Approximate values from a learned model for possibly hypothetical materials (not calculations).

Crystal & Method & Remark & Barrier height for electrons going from the first layer to the second layer [eV] \\
\hline
ZnTe$_{0.625}$Se$_{0.375}$–InP heterointerface on InP(001) & ML-HSE06 with spin–orbit coupling & this method failed a lab check & -0.7 \\
Ga$_{0.1875}$In$_{0.8125}$P–In$_{0.125}$Al$_{0.875}$As$_{0.6875}$Sb$_{0.3125}$ heterointerface on InP(110) & ML-HSE06 with spin–orbit coupling & this method failed a lab check & 0.7 \\
In$_{0.5}$Al$_{0.0625}$Ga$_{0.4375}$As–In$_{0.625}$Al$_{0.375}$As$_{0.4375}$P$_{0.5625}$ heterointerface on InP(001) & ML-HSE06 with spin–orbit coupling & this method failed a lab check & 0.5 \\
In0.1875Al0.0625Ga0.75As/Si0.90625Sn0.09375 on Ge(110) & ML-HSE06 with spin–orbit coupling & this method failed a lab check & -0.2 \\
AlP$_{0.5}$As$_{0.5}$–Ge heterointerface on GaP(001) & ML-HSE06 with spin–orbit coupling & this method failed a lab check & 0.4 \\
In$_{0.6875}$Ga$_{0.3125}$As$_{0.125}$P$_{0.875}$–Al$_{0.25}$Ga$_{0.75}$As$_{0.375}$P$_{0.625}$ heterointerface on GaAs(001) & ML-HSE06 with spin–orbit coupling & this method failed a lab check & 0.3 \\
Si0.0625Ge0.9375/GaAs0.3125Sb0.6875 on Si0.375Ge0.625(001) & ML-HSE06 with spin–orbit coupling & this method failed a lab check & 0.1 \\
Ge–In$_{0.375}$Al$_{0.625}$As$_{0.875}$Sb$_{0.125}$ heterointerface on InAs(001) & ML-HSE06 with spin–orbit coupling & this method failed a lab check & 0.6 \\
Si$_{0.6875}$Ge$_{0.28125}$Sn$_{0.03125}$–Ge$_{0.96875}$Si$_{0.03125}$ heterointerface on Si$_{0.5}$Ge$_{0.5}$(001) & ML-HSE06 with spin–orbit coupling & this method failed a lab check & 0.4 \\
Ge$_{0.9375}$Si$_{0.0625}$–Ge heterointerface on Si$_{0.25}$Ge$_{0.75}$(001) & ML-HSE06 with spin–orbit coupling & this method failed a lab check & 0.0 \\
CdS$_{0.375}$Se$_{0.5625}$Te$_{0.0625}$–Ga$_{0.8125}$In$_{0.1875}$Sb heterointerface on GaAs$_{0.1875}$Sb$_{0.8125}$(110) & ML-HSE06 with spin–orbit coupling & this method failed a lab check & 0.7 \\
Ga$_{0.5}$In$_{0.5}$As–In$_{0.5625}$Al$_{0.4375}$P heterointerface on InAs(001) & ML-HSE06 with spin–orbit coupling & this method failed a lab check & 0.7 \\
AlP$_{0.1875}$As$_{0.8125}$–Zn$_{0.375}$Hg$_{0.625}$Se heterointerface on InP(001) & ML-HSE06 with spin–orbit coupling & this method failed a lab check & -1.1 \\
GaP$_{0.625}$As$_{0.375}$–Al$_{0.125}$Ga$_{0.875}$As$_{0.625}$Sb$_{0.375}$ heterointerface on Al$_{0.375}$Ga$_{0.625}$As(001) & ML-HSE06 with spin–orbit coupling & this method failed a lab check & 0.0 \\
Al$_{0.8125}$In$_{0.1875}$As–Ga$_{0.4375}$In$_{0.5625}$P heterointerface on GaAs(001) & ML-HSE06 with spin–orbit coupling & this method failed a lab check & -0.1 \\
In$_{0.1875}$Ga$_{0.8125}$As$_{0.75}$P$_{0.25}$–Al$_{0.75}$Ga$_{0.25}$As$_{0.6875}$Sb$_{0.3125}$ heterointerface on Si(001) & ML-HSE06 with spin–orbit coupling & this method failed a lab check & -0.1 \\